# Estimates from a network trained on simulations (not calculations)

With ML-DFT (r2SCAN), we obtain for amorphous 71.4SnO₂–19Ga₂O₃–9.5MgO (mol%) (remark: a learned potential made the glass) a static dielectric constant of 14.
Calculations on amorphous 74.2SiO₂–11.9Al₂O₃–7.5B₂O₃–6.3Lu₂O₃ (mol%) with ML-r²SCAN+rVV10 (remark: a learned potential made the glass) yield a formation energy of -3.0 eV atom⁻¹.
Calculations on Na2PSeS2 (C2/m) with ML-DD-RSH-CAM with spin-orbit coupling yield a predicted band gap of 4.4 eV.
Calculations on Nb₂Zn₂Te₅ (P3̄m1) with ML-hybrid DFT (HSE06) yield a predicted band gap of 0.0 eV.
Calculations on the (120) surface of PN9S (P21/c) with ML-r²SCAN+rVV10 yield a surface energy σ of 0.1 J m⁻².
Calculations on SrMg5Ni2 (Immm) with ML-DFT (r2SCAN) yield a formation energy per atom of 0.0 eV atom⁻¹.
Calculations on Hf₂RbO₄(201) (P2₁/m) with ML-DFT (r2SCAN) yield a surface energy σ of 0.6 J m⁻².
Calculations on the crystalline MoZrN₂–ZrO₂ interface, with 7 O/nm² at the interface with ML-DFT (r2SCAN) (remark: a learned potential made the glass; this method failed a lab check) yield a Φ_m,eff of 4.8 eV.
Calculations on Mo₂Ti₂N₃ (C2/m) with ML-DFT (r2SCAN) yield an incompressibility of 277 GPa.
With ML-DFT (r2SCAN), we obtain for CoTaSi₂ (P1) a plasma frequency of 1.5 eV.
Calculations on Y₆Sb₁₂OsRu (R3m) with ML-hybrid DFT (HSE06) yield a predicted band gap of 0.0 eV.
Calculations on PtTi on amorphous HfO2 with ML-DFT (r2SCAN) (remark: a learned potential made the glass) yield a W_sep (unrelaxed) of 3.3 J m⁻².
With ML-DFT (r2SCAN), we obtain for Cd₇CrSb₈P₇ (P3m1) a plasma frequency of 1.4 eV.
Calculations on ScPaIn (Pmm2) with ML-DFT (r2SCAN) yield a formation energy per atom of -0.2 eV atom⁻¹.
Calculations on Pmmn CuTe(001) on I4/m Ga2Te5(100) with ML-r²SCAN+rVV10 (remark: this method failed a lab check) yield a W_sep of 0.2 J m⁻².
With ML-r²SCAN+rVV10, we obtain for tetragonal Cu₂WS₄ (001) on top of monoclinic YNbO₄ (010) (remark: this method failed a lab check) a W_sep of 0.4 J m⁻².